Machine-learning estimates, not calculations

Q: What does ML-predicted HSE06 give for molybdenum substituting for aluminum next to an arsenic vacancy defect in AlAs?
A: The binding energy (positive = bound) for Mo(Al)^{0} + v(As)^{0} ⇌ (Mo(Al)–v(As))^{0} is 1.82 eV.

Task: estimate the ML-HSE06 result for iodine substituting for oxygen next to copper in an interstitial position in monoclinic HfO2 (#14).
Answer: binding energy (positive = bound) for I(O)^{3+} + Cu(i)^{2+} ⇌ (I(O)–Cu(i))^{5+} -0.95 eV

Q: What does ML-HSE06 give for a substitutional silver atom next to a substitutional zinc atom in Si (remark: shallow levels aren't counted)?
A: The (0/-) acceptor level above the valence band is 0.42 eV.

Q: What does surrogate HSE06 give for hafnium substituting for zinc next to a zinc vacancy defect in ZnO?
A: The binding energy (positive = bound) for neutral pair from neutral constituents is 5.46 eV.